Properties predicted by machine learning for possibly hypothetical materials:

With ML-r2SCAN + spin-orbit coupling, we obtain for monoclinic NaTl2BrF2 [P21/m, no. 11] a spin-splitting parameter α of the valence band of 0.000 eV Å.
With ML-r2SCAN + spin-orbit coupling, we obtain for orthorhombic Si9H11FN2O3 [P222, no. 16] a spin-splitting parameter α of the valence band of 0.052 eV Å.
Calculations on tetragonal Fr3CsBa2Pa4S14 [I4/mmm, no. 139] with ML-r2SCAN + spin-orbit coupling yield a spin-splitting parameter α of the valence band of 0.000 eV Å.
With ML-r2SCAN + spin-orbit coupling, we obtain for triclinic C10H10N2O3 [P-1, no. 2] a spin-splitting parameter α of the valence band of 0.000 eV Å.
With ML-r2SCAN + spin-orbit coupling, we obtain for trigonal La2H2F3Cl [P3m1, no. 156] a spin-splitting parameter α of the valence band of 0.105 eV Å.
Calculations on triclinic C16F11AsO [P-1, no. 2] with ML-r2SCAN + spin-orbit coupling yield a spin-splitting parameter α of the valence band of 0.000 eV Å.
With ML-r2SCAN + spin-orbit coupling, we obtain for monoclinic Ag4MoO2(PO4)2 [P21/c, no. 14] a spin-splitting parameter α of the valence band of 0.000 eV Å.
Calculations on monoclinic Rb3BiS3 [C2/m, no. 12] with ML-r2SCAN + spin-orbit coupling yield a spin-splitting parameter α of the valence band of 0.000 eV Å.
With ML-r2SCAN + spin-orbit coupling, we obtain for trigonal ScAgBaS3 [P-3m1, no. 164] a spin-splitting parameter α of the valence band of 0.000 eV Å.
Calculations on monoclinic Ba7In2Se6F8 [C2/m, no. 12] with ML-r2SCAN + spin-orbit coupling yield a spin-splitting parameter α of the valence band of 0.000 eV Å.
Calculations on monoclinic Rb2LaScSe4 [P2/m, no. 10] with ML-r2SCAN + spin-orbit coupling yield a spin-splitting parameter α of the valence band of 0.000 eV Å.
With ML-r2SCAN + spin-orbit coupling, we obtain for triclinic Ge14H15ClN2O [P-1, no. 2] a spin-splitting parameter α of the valence band of 0.000 eV Å.
With ML-r2SCAN + spin-orbit coupling, we obtain for trigonal CaRe3(OH)3S4·3H2O [P-3, no. 147] a spin-splitting parameter α of the valence band of 0.000 eV Å.
With ML-r2SCAN + spin-orbit coupling, we obtain for Cs3SrCa2BiSb2 [P1] a spin-splitting parameter α of the valence band of 0.163 eV Å.
With ML-r2SCAN + spin-orbit coupling, we obtain for trigonal Zn3CdBi2I8 [P-3m1, no. 164] a spin-splitting parameter α of the valence band of 0.000 eV Å.
Calculations on rhombohedral Ce3AsN3 [R-3, no. 148] with ML-r2SCAN + spin-orbit coupling yield a spin-splitting parameter α of the valence band of 0.000 eV Å.
Calculations on monoclinic RbNbOBr4 [C2, no. 5] with ML-r2SCAN + spin-orbit coupling yield a spin-splitting parameter α of the valence band of 0.295 eV Å.
Calculations on monoclinic K2Ta2CdPCl3F14 [P21/m, no. 11] with ML-r2SCAN + spin-orbit coupling yield a spin-splitting parameter α of the valence band of 0.000 eV Å.
Calculations on tetragonal KLi2BN2 [I4/mmm, no. 139] with ML-r2SCAN + spin-orbit coupling yield a spin-splitting parameter α of the valence band of 0.000 eV Å.
With ML-r2SCAN + spin-orbit coupling, we obtain for C22H20N2O8 [P-1] a spin-splitting parameter α of the valence band of 0.000 eV Å.
With ML-r2SCAN + spin-orbit coupling, we obtain for γ-ZnCl2 a spin-splitting parameter α of the valence band of 0.000 eV Å.
Calculations on trigonal RbTlMgCl6 [P312, no. 149] with ML-r2SCAN + spin-orbit coupling yield a spin-splitting parameter α of the valence band of 0.101 eV Å.
With ML-r2SCAN + spin-orbit coupling, we obtain for monoclinic La6In2TeSe10 [C2/m, no. 12] a spin-splitting parameter α of the valence band of 0.000 eV Å.
Calculations on C6H9N3O5S [Cc] with ML-r2SCAN + spin-orbit coupling yield a spin-splitting parameter α of the valence band of 0.002 eV Å.
Calculations on triclinic KCa7GaSn6Te7O42 [P1, no. 1] with ML-r2SCAN + spin-orbit coupling yield a spin-splitting parameter α of the valence band of 0.050 eV Å.
With ML-r2SCAN + spin-orbit coupling, we obtain for rhombohedral Rb2KAg3P2 [R-3m, no. 166] a spin-splitting parameter α of the valence band of 0.000 eV Å.
With ML-r2SCAN + spin-orbit coupling, we obtain for orthorhombic Ca2PtS4 [Imma, no. 74] a spin-splitting parameter α of the valence band of 0.000 eV Å.
Calculations on Cu2Sn3P6TeO24 [R3] with ML-r2SCAN + spin-orbit coupling yield a spin-splitting parameter α of the valence band of 0.086 eV Å.
Calculations on monoclinic K2Ag2GeSe4 [P2/c, no. 13] with ML-r2SCAN + spin-orbit coupling yield a spin-splitting parameter α of the valence band of 0.000 eV Å.
With ML-r2SCAN + spin-orbit coupling, we obtain for orthorhombic Li5AlCl8 [Cmmm, no. 65] a spin-splitting parameter α of the valence band of 0.000 eV Å.
With ML-r2SCAN + spin-orbit coupling, we obtain for Cs2TeI4 [I4/mmm] a spin-splitting parameter α of the valence band of 0.000 eV Å.
With ML-r2SCAN + spin-orbit coupling, we obtain for C4H10AlClN2O [P-1] a spin-splitting parameter α of the valence band of 0.000 eV Å.